Estimates, from a fitted model

# ML-estimated formation enthalpy [eV/atom]
Br1 F11 Fe3 Na1 O2: -2.04
Hf3 Pt7: -1.06
P1 Pd1 (P6$_3$/mmc): -0.49
Cl6 Cs2 Er1 Li1: -2.50
Au2 Ge3: -0.01
zirconium tetrabromide: -1.58
S4 Se6 Sn9: -0.48
Cl1 N1 Te1: 0.09
Ge3 V1 (I4/mmm): -0.11
Ca1 Ce1 Ga2 O6: -2.90
Bi1 Cu3 Te4: -0.15
F2 Ga1 H1 (R-3m): -1.80
As8 Mo2 Te3: -0.21
IrI4: -0.15
Ga3 Yb1 (Pm-3m): -0.47
H4 Te4: 0.08
In17 Ni12: -0.22
As5 Sb3: -0.05
Y$_{2.99}$Sn$_{0.01}$Fe$_5$Se$_{12}$: -1.02
Fe1 Ni1 Sb2 (Pm-3m): -0.19
Li1 Sb5: -0.17
Au3 Sn1: -0.10
Au1 Lu3: -0.51
molybdenum monocarbide: -0.19
La2 Mn1 O4 Se1: -2.94
La2Tm: -0.05
Ga1 Ni2 Tm1: -0.57
F2 I1 K1: -1.95
Cd1 Cl7 Pb2 Rb1: -1.46
K2 P3 (Fmmm): -0.52
Mo1 Ni3 O6: -1.56
N13 P1 Sn9: -0.06